Machine-learning estimates, not calculations

formula, space group, system, theory, binding energy (positive if they attract) (between neutral defects) [eV]
3C-SiC, "F-43m, no. 216", silicon-site vanadium adjacent to interstitial vanadium, ML-estimated hybrid DFT (HSE06), 1.87